Machine-learning estimates.

cubic Zr8Fe8Sb7As in #216 by ML-r2SCAN → ρ(300 K) 87 μΩ-cm
tetragonal Mn15Ga3PtW2C3 in #99 by ML-PBEsol → ρ(300 K) 111 μΩ-cm
Hf2WSiTe2 in P-4m2 by ML-r2SCAN → ρ(300 K) 26.5 μΩ-cm
orthorhombic Y2HfCo2SbPd6 in #67 by ML-r2SCAN → ρ(300 K) 40.3 μΩ-cm
orthorhombic ZrOs2Si2 in #70 by ML-r2SCAN → ρ(300 K) 80 μΩ-cm
monoclinic Ca3Y5HfN2O5 in #12 by ML-r2SCAN → ρ(300 K) 42.4 μΩ-cm
Ta2Si in I4/mcm by ML-PBEsol+SOC → ρ(300 K) 43.2 μΩ-cm
ZrSc2As3Se in Amm2 by ML-r2SCAN → ρ(300 K) 26.3 μΩ-cm
Lu7Mg7Ta3Bi in Pm by ML-r2SCAN → ρ(300 K) 75 μΩ-cm
monoclinic Hf2Ti2C3 in #15 by ML-PBEsol → ρ(300 K) 20.4 μΩ-cm
rhombohedral MgNiGa6 in #166 by ML-r2SCAN → ρ(300 K) 19.1 μΩ-cm
tetragonal YIrW3 in #107 by ML-r2SCAN → ρ(300 K) 29.3 μΩ-cm